{"formula": "SrZrN", "sg": "R-3c, rhombohedral", "xc": "ML-DFT (r2SCAN)", "plasma frequency [eV]": 3.00}
{"formula": "ZnTa2O6", "sg": "C2/m, monoclinic", "xc": "ML-DFT (r2SCAN)", "static dielectric constant": 25.2}
{"formula": "amorphous Ni71Co23Ti6", "xc": "ML-DFT (r2SCAN)", "remark": "a learned potential made the glass; the modulus is about 15% above a fully relaxed glass's", "Young's modulus [GPa]": 137}
{"formula": "LaBeSi2", "sg": "C2/m, monoclinic", "xc": "ML-DFT (r2SCAN)", "plasma frequency [eV]": 3.00}
{"formula": "TiU8", "sg": "C2/m, monoclinic", "case": "Ti–U antisite pair, charge: 0", "xc": "ML-DFT (r2SCAN)", "energy to exchange two nearby atoms [eV]": -0.10}
{"formula": "PrK3Se4", "sg": "Pm-3n", "xc": "ML-DFT (r2SCAN)", "shear modulus [GPa]": 13.3}
{"formula": "La2Mg3SrGe4", "sg": "P-4m2, tetragonal", "xc": "ML-DFT (r2SCAN)", "bulk modulus [GPa]": 55}
{"formula": "LaAl0.25In0.75O3/KNbO3 heterostructure, (001) orientation, at the in-plane lattice constant of SrTiO3", "xc": "an ML model of a dielectric-dependent hybrid + spin-orbit coupling", "remark": "this method failed a lab check", "electron barrier from the first layer into the second [eV]": -2.74}
{"formula": "Ra2TiPbO6", "sg": "P21/c, monoclinic", "xc": "ML-r2SCAN, quasi-harmonic to first order", "mean linear thermal expansion at 300 K by r2SCAN [10⁻⁶/K]": 10.8}
{"formula": "Ca6PtCd", "sg": "Amm2, orthorhombic", "case": "(010) surface plane", "xc": "ML-r2SCAN+rVV10", "surface energy [J/m2]": 0.58}
{"formula": "amorphous Si90Co10 oxide", "xc": "ML-DFT (r2SCAN)", "remark": "a learned potential made the glass", "static dielectric constant": 4.09}
{"formula": "Zn(0001) on MgAl2O4(001) (spinel type)", "xc": "ML-r2SCAN+rVV10 with HSE06 band edges", "electron barrier [eV]": 3.15}
{"formula": "SiO2/HfO2 (amorphous, oxide dipole layer with Ra/Te = 75/25)", "xc": "ML-DFT (r2SCAN)", "remark": "a learned potential made the glass; this method failed a lab check; the HfO2 is largely crystalline", "threshold shift [V]": -1.173}
{"formula": "Bi2GeO5(100) with a SrTe(100) overlayer", "xc": "ML-r2SCAN+rVV10 with HSE06 band edges", "valence offset (film less substrate) [eV]": 2.48}
{"formula": "Fe75Si16P9 glass", "xc": "ML-DFT (r2SCAN)", "remark": "a learned potential made the glass", "density [g/cm³]": 6.91}
{"formula": "Rh(111) on V2O5(001) (shcherbinaite type)", "xc": "ML-r2SCAN+rVV10", "remark": "this method failed a lab check", "work of separation [J/m²]": 0.99}
{"formula": "Zn4NiCo", "sg": "I422, tetragonal", "case": "(332) surface plane", "xc": "ML-DFT (r2SCAN)", "work function [eV]": 4.42}
{"formula": "amorphous 44MgO-39SiO2-17TiO2 (mol%)", "xc": "ML-DFT (r2SCAN)", "remark": "a learned potential made the glass", "formation energy [eV/atom]": -2.97}
{"formula": "crystalline Ir3Ni on amorphous HfO2 with 4.5 O/nm² between them", "xc": "ML-DFT (r2SCAN)", "remark": "a learned potential made the glass; this method failed a lab check", "effective work function [eV]": 5.55}
{"formula": "Sr5Ga6O14", "sg": "P21/c, monoclinic", "case": "point defect Co_Ga", "xc": "ML-r2SCAN with HSE06 band edges", "remark": "further charges may be stable", "transition level above valence band (0/-1) [eV]": 3.30}
{"formula": "amorphous Ga22Sn10In10Se58", "xc": "ML-r2SCAN+rVV10", "remark": "a learned potential made the glass", "formation energy [eV/atom]": -0.54}
{"formula": "Zr3Sn3Pt2", "sg": "Aem2, orthorhombic", "xc": "ML-DFT (r2SCAN)", "remark": "without LO-TO splitting", "highest zone-center phonon [cm-1]": 220}
{"formula": "YScO3", "sg": "P63cm, hexagonal", "xc": "ML-DFT (r2SCAN)", "hole mass [m_e]": 2.69}
{"formula": "Mo(110) on YPO4(100) (zircon structure)", "xc": "ML-r2SCAN+rVV10 with HSE06 band edges", "electron barrier [eV]": 3.29}
{"formula": "amorphous ZrO2 with a largely disordered SbTi overlayer", "xc": "ML-DFT (r2SCAN)", "remark": "a learned potential made the glass; this method failed a lab check", "effective work function [eV]": 3.83}
{"formula": "Cu2MgGeTe4", "sg": "I-42m, tetragonal", "case": "point defect Li_Mg", "xc": "ML-r2SCAN+rVV10 with HSE06 band edges", "remark": "further charges may be stable", "transition level above valence band (0/-1) [eV]": 0.04}
{"formula": "MnSc2ZrS6", "sg": "R3, rhombohedral", "case": "neutral point defect V_S, S-rich", "xc": "ML-r2SCAN+rVV10", "formation energy [eV]": 4.18}
{"formula": "amorphous 34.2Y2O3-65.8SiO2 (mol%)", "xc": "an ML model of a learned potential", "density [g/cm³]": 3.89}
{"formula": "AuCdCrO4", "sg": "P3121, trigonal", "xc": "ML-r2SCAN+U", "shear modulus [GPa]": 34.2}
{"formula": "amorphous 68.1Al2O3-20.2CaO-11.8SiO2 (mol%)", "xc": "ML-r2SCAN+rVV10", "remark": "a learned potential made the glass", "Young's modulus [GPa]": 130}
{"formula": "Fe4CoAl4Ge", "sg": "P4/m", "xc": "ML-DFT (PBEsol)", "resistivity at 300 K [μΩ cm]": 35.2}
{"formula": "K2Ra2BaO4", "sg": "Cm, monoclinic", "xc": "ML-DFT (PBEsol)", "bulk modulus [GPa]": 38.2}